Output of a DFT surrogate for materials that may not exist.

We ran ML-r²SCAN on Sn3ZrIr2O9 (No. 194) (300 K) and found that its median relaxation time τ of the heat carriers is 10.9 ps.
We ran ML-r²SCAN on MgAs2O4 (P4/mmm) (at 300 K) and found that its median relaxation time τ of the heat carriers is 13.3 ps.
When ThZrO4 (No. 141) (300 K) is calculated with ML-r²SCAN, the median relaxation time τ of the heat carriers is 5.6 ps.
When Ba3Se2O9 (No. 194) (300 K) is calculated with ML-r²SCAN, the median relaxation time τ of the heat carriers is 5.7 ps.
We ran ML-r2SCAN+U on K2Mn3N2O8(CO3) (No. 176) (300 K) and found that its median relaxation time τ of the heat carriers is 2.77 ps.
When TiPdO4 (No. 13) (300 K) is calculated with ML-r2SCAN+U, the median relaxation time τ of the heat carriers is 9.4 ps.
We ran ML-r2SCAN+rVV10 on Sr2Ba3Cu2Sb2S10 (No. 42) (300 K) and found that its median relaxation time τ of the heat carriers is 6.0 ps.
When Ni2Fe3O8 (No. 1) (300 K) is calculated with ML-r2SCAN+U, the median relaxation time τ of the heat carriers is 11.2 ps.
When iridium diphosphide (IrP2) (No. 14) (300 K) is calculated with ML-r²SCAN, the median relaxation time τ of the heat carriers is 63 ps.
When Ca3BP15 (Imma) (at 300 K) is calculated with ML-r²SCAN, the median relaxation time τ of the heat carriers is 3.43 ps.
We ran ML-r²SCAN on K2Li2GeSe4 (No. 70) (300 K) and found that its median relaxation time τ of the heat carriers is 4.3 ps.
We ran ML-r2SCAN+rVV10 on Y4SeS5 (No. 62) (300 K) and found that its median relaxation time τ of the heat carriers is 6.7 ps.
We ran ML-r2SCAN+U on Pr2NiS4 (No. 2) (300 K) and found that its median relaxation time τ of the heat carriers is 8.4 ps.
When Au2GaSbSe4 (No. 1) (300 K) is calculated with ML-r2SCAN+rVV10, the median relaxation time τ of the heat carriers is 9.3 ps.
When BaPbH2O4 (No. 38) (300 K) is calculated with ML-r²SCAN, the median relaxation time τ of the heat carriers is 6.4 ps.
When SmYO3 (No. 62) (300 K) is calculated with ML-r²SCAN, the median relaxation time τ of the heat carriers is 2.15 ps.
We ran ML-r2SCAN+rVV10 on YBiOS2 (P4/nmm) (at 300 K) and found that its median relaxation time τ of the heat carriers is 4.6 ps.
When CuSnTeO6 (No. 15) (300 K) is calculated with ML-r²SCAN, the median relaxation time τ of the heat carriers is 10.1 ps.
When Zn2GeP4 (No. 62) (300 K) is calculated with ML-r²SCAN, the median relaxation time τ of the heat carriers is 52 ps.
We ran ML-r²SCAN on Y2Ti2SiO9 (No. 2) (300 K) and found that its median relaxation time τ of the heat carriers is 3.11 ps.
We ran ML-r²SCAN on LaAlS3 (No. 62) (300 K) and found that its median relaxation time τ of the heat carriers is 7.2 ps.
When NiTiO4 (No. 65) (300 K) is calculated with ML-r2SCAN+U, the median relaxation time τ of the heat carriers is 5.1 ps.
When LiSiAgS3 (No. 7) (300 K) is calculated with ML-r²SCAN, the median relaxation time τ of the heat carriers is 17.6 ps.
When CdTiO3 (R3c) (at 300 K) is calculated with ML-r²SCAN, the median relaxation time τ of the heat carriers is 10.1 ps.